TlNbF6 (R-3, no. 148) / ML-DFT-r2SCAN / electron effective mass: 11.0 m0